{"compound": "Y2Au3Cd3", "space_group": "R3m, no. 160", "method": "ML-r2SCAN meta-GGA", "formation energy per atom [eV/atom]": -0.6}
{"compound": "K2Ce2US6", "space_group": "C2/m, no. 12", "system": "vanadium on the U site", "method": "ML-r2SCAN+rVV10 with HSE06 band edges", "remark": "further charges may be stable", "donor level (0/1+) above Ev [eV]": 0.7}
{"compound": "melt-quenched amorphous 46.4MgO·19Na2O·34.5SiO2", "method": "ML-r2SCAN+rVV10", "remark": "a learned potential made the glass", "modulus of elasticity in tension [GPa]": 75}
{"compound": "Fe(110) on LaOCl(001) (matlockite structure)", "method": "ML-r2SCAN+rVV10 with HSE06 band edges", "n-type Schottky barrier height [eV]": 1.5}
{"compound": "film of cubic TiN(100) on hexagonal Ba4Ta2O9(0001)", "method": "ML-r2SCAN+rVV10 with HSE06 band edges", "remark": "this method failed a lab check", "n-type Schottky barrier height [eV]": 4.0}
{"compound": "In0.3125Al0.6875As0.6875Sb0.3125/In0.375Al0.625As0.1875Sb0.8125 heterostructure grown on In0.375Al0.625As(001)", "method": "ML-HSE06+SOC", "remark": "this method failed a lab check", "conduction-band offset (In0.375Al0.625As0.1875Sb0.8125 minus In0.3125Al0.6875As0.6875Sb0.3125) [eV]": 0.0}
{"compound": "amorphous Si61Al28Sc11 oxide", "method": "ML-r2SCAN meta-GGA", "remark": "a learned potential made the glass", "energy of formation [eV/atom]": -3.0}
{"compound": "ScLa5Ru4", "space_group": "P4/mmm, no. 123", "method": "ML-r2SCAN meta-GGA", "plasma energy [eV]": 3.4}
{"compound": "La3Mg3Ga5Te13S", "space_group": "P21/m", "method": "ML-r2SCAN+rVV10", "remark": "without LO-TO splitting", "maximum zone-center phonon frequency (no LO-TO splitting) [1/cm]": 317}
{"compound": "HfSi2 deposited on CdSe(0001)", "method": "ML-r2SCAN meta-GGA", "specific interfacial energy [J m⁻²]": -0.5}
{"compound": "hexagonal Zr(0001)/trigonal Ti3O(0001) stack", "method": "ML-r2SCAN+rVV10", "remark": "this method failed a lab check", "work of separation [J m⁻²]": 4.1}
{"compound": "melt-quenched amorphous 51Ta2O5·30Bi2O3·19Al2O3", "method": "ML-r2SCAN with HSE06's shift", "remark": "a learned potential made the glass; this method failed a lab check", "estimated optical gap E_opt from Tauc extrapolation [eV]": 4.3}
{"compound": "Sc4InN5", "space_group": "I4/m", "method": "ML-r2SCAN meta-GGA", "formation energy per atom [eV/atom]": -1.7}
{"compound": "ErV3O9", "space_group": "C2/c, no. 15", "system": "(100) surface plane", "method": "ML-RPBE", "oxygen adsorption energy calculated with the RPBE functional [eV]": 3.2}
{"compound": "ZrTa2Pd4Ge4", "space_group": "Pm, no. 6", "method": "ML-r2SCAN meta-GGA", "shear modulus [GPa]": 67}
{"compound": "melt-quenched amorphous 84.3HfO2·14.2ZrO2·1.5Ta2O5", "method": "ML-r2SCAN+rVV10", "remark": "a learned potential made the glass", "mass per unit volume [g/cc]": 8.9}
{"compound": "Al2Te2S", "space_group": "P41, no. 76", "method": "ML-r2SCAN+rVV10", "remark": "without LO-TO splitting", "maximum zone-center phonon frequency (no LO-TO splitting) [1/cm]": 467}
{"compound": "film of C49 ZrSi2(010) on orthorhombic BaCl2(100)", "method": "ML-r2SCAN+rVV10 with HSE06 band edges", "remark": "this method failed a lab check", "n-type Schottky barrier height [eV]": 1.5}
{"compound": "CsSrI3", "space_group": "Pnma", "system": "(121) surface, from the bulk band edges", "method": "ML-r2SCAN meta-GGA", "ionization energy [eV]": 6.5}
{"compound": "Cd3NbC3", "space_group": "P-6m2, no. 187", "system": "neutral C vacancy defect, C-rich limit", "method": "ML-r2SCAN meta-GGA", "defect formation enthalpy ΔHf [eV]": 1.9}
{"compound": "Fm-3m Ni(111) on Fm-3m Rb2Se(111)", "method": "ML-r2SCAN+rVV10 with HSE06 band edges", "remark": "this method failed a lab check", "n-type Schottky barrier height [eV]": 1.1}
{"compound": "monolayer WSSe (S side down) on Ag(100)", "method": "ML-r2SCAN+rVV10", "rigid work of separation [J m⁻²]": 0.7}
{"compound": "NaTiF4", "space_group": "Pbcn, no. 60", "method": "ML-r2SCAN+U", "me* [m_e]": 34}
{"compound": "TmZn2", "space_group": "Imma, no. 74", "method": "ML-r2SCAN meta-GGA", "K0 [GPa]": 80}